Values estimated by a neural network:

Compound	Symmetry	Case	Method	Remark	Result
antimony (0001)/lithium fluoride (110) interface	-	-	ML-r²SCAN+rVV10	this method failed a lab check	wetting angle θ 104 °
AgTa6Si3S6	No. 12	-	ML-r²SCAN	-	density ρ 8.4 g/cm³
Ag2CuIn3	P4/mmm	-	ML-r²SCAN	-	largest principal plasma frequency 8.4 eV
PtSeS	No. 156	-	ML-r²SCAN+rVV10 and r²SCAN	-	max. shear d coefficient 16 pC/N
La6Rh3Au	No. 11	-	ML-r²SCAN	-	spectral width of the hyperbolic regime 0.00 eV
BaMg2Zn5	No. 71	-	ML-r²SCAN	-	θD 253 K
Rb2AsBr5	No. 107	-	ML-r²SCAN+rVV10	-	me* (∥ ab) 0.5 m0
Sc3Ge2N	Immm	-	ML-r²SCAN	-	R at λ = 450 nm 44 %
BeGa2Te4	No. 121	-	ML-r²SCAN+rVV10	-	effective electron mass in the c direction 0.3 m0
ZrVSi on O-terminated diamond (111)	-	-	ML-r²SCAN with HSE06 band edges	this method failed a lab check	Schottky barrier to the valence band 1.8 eV
AgInHfSe3	No. 63	-	ML-r²SCAN+rVV10	-	Young modulus 57 GPa
ordered Ga0.25Al0.75N	No. 215	magnesium incorporated on the gallium sublattice (MgGa), under the most favorable growth conditions for the defect	ML-r²SCAN with HSE06 band edges	further charges may be stable	defect formation energy of the 0 charge state for EF at the valence band edge 2.2 eV